Estimates for ideal, clean interfaces

[surrogate r2SCAN+rVV10] Fm-3m Ir(111) on Pm-3m YbIn(111): work of separation = 3.35 J/m²